Estimates for ideal, clean interfaces

formula & functional & remark & ideal work of separation [J m-2] \\
\hline
BaSO4(100) covered by Pd(111) & estimated r²SCAN+rVV10 & this method failed a lab check: a work of adhesion's change between two substrates & 0.59 \\
ZnSb2O6(100) with a HfRu(110) overlayer & estimated r²SCAN+rVV10 & this method failed a lab check: work of separation & 4.65 \\
Ge(111) with a MnTe(0001) overlayer & estimated r²SCAN+rVV10 & - & 1.2 \\
LaBO3(101) with an orthorhombic BiVO4(010) overlayer & estimated r²SCAN+rVV10 & - & 0.96 \\
β-W(100) with a W5Si3(100) overlayer & estimated r²SCAN+rVV10 & - & 4.76 \\
BaWO4(101) covered by Rh(001) & estimated r²SCAN+rVV10 & this method failed a lab check: a work of adhesion's change between two substrates & 0.86 \\
LaPt2(111) with a Sc3InN(111) overlayer & estimated r²SCAN+rVV10 & - & 2.89 \\
ThCl4(100) with a CoGa(110) overlayer & estimated r²SCAN+rVV10 & this method failed a lab check: work of separation & 0.25 \\